ML estimates (not calculations):

Within ML-r²SCAN+rVV10 with HSE06 band edges, a cubic rubidium chloride (100)/tetragonal tin dioxide (100) junction is found to have an E_c(RbCl) - E_c(SnO2) of 4.0 eV.
Ba2Ca4Mn5Co6As5 (space group P4/mmm) was studied in ML-r2SCAN meta-GGA, where its Ranganathan–Ostoja-Starzewski anisotropy index equals 1.0.
BeSi4O9 (space group Aem2, orthorhombic) was studied in ML-r2SCAN meta-GGA, where its energy of the next conduction band above the lowest one equals 1.3 eV.
SrCa2Cl (space group Fd-3m, cubic) was studied in ML-r²SCAN+rVV10, where its D_calc equals 2.1 g/cm³.